Estimated by a model fitted to DFT

monoclinic hafnia, pair made of an iron interstitial defect and a fluorine interstitial defect
functional: estimated HSE06
pair binding energy for neutral defects (isolated defects minus complex): 2.9 eV